Estimates, from a fitted model

For each compound: ML-estimated C44 [gigapascals]; ML-estimated melting temperature [K]; ML-estimated atomic volume [Å³ per atom]
TbNi4Al8 is 81, 1595, 14.78
Ti₀.₉₇Nb₀.₀₃B₁.₉₇ is 262, 3450, 8.61
GaNb2Tm3 is 40.2, 1521, 22.8
HfGa₄ is 54, 1083, 17.41
Nb₅.₂Ni₇.₈ is 86, 1634, 13.51
Dy2Tl9P5S20 is 13.9, 974, 25.8
Sr2Cr0.86Re1.14O6 (Fm-3m) is 82, 2086, 12.05
Yb3Fe5As2O17 is 60, 1717, 12.03
K3NaCr2S8 (P-3m1) is 8.2, 843, 25.9
Fe₁.₉₅Yb₀.₀₅O₃ (Ia3̄) is 78, 1761, 10.32
Os₀.₉₇Pt₀.₀₃ is 265, 3199, 14.06
cerium monocarbide (CeC) is 30.5, 2133, 18.91
MgTa₂Pb₃S₉ is 26.8, 1282, 22.4
ScBSe₃ is 16.3, 1261, 21.8
Na₁₀Al₃F₁₉ is 29.4, 1159, 11.82
B₁.₁₇Ir₀.₈₃ is 131, 1801, 9.87
CuSi2Mo9P24 is 108, 1635, 14.97
Mo₃Sb₆.₈Te₀.₂ is 68, 1487, 22.1
europium(III) bromide (EuBr₃) (P6₃/m) is 10.3, 883, 29.6
NaCdF₃ is 17.9, 1107, 13.73
Ag₂SBr₆ is 7.8, 555, 28.1
molybdenum monocarbide (MoC) is 246, 2913, 10.25
PdClRh₂ is 48.7, 1314, 15.69
W₃Sn₇ is 55, 1425, 20.9
YNi2Si2C is 84, 1747, 13.50
ordered PbI₁.₅Br₀.₅ is 8.1, 656, 38.5
Er0.98Mn1.02O3 is 91, 2121, 11.72
Tb2Pr6TeS3O8 is 44.8, 2169, 18.96
Ti₀.₉₇V₀.₀₃C₀.₉₁ (Fm3̄m) is 180, 3210, 10.59
Ti₀.₆₈V₀.₃₂ is 37.6, 1633, 16.28
BaMgSnC2O8 is 25.5, 1436, 12.37
CeGa₃ is 52, 1455, 20.9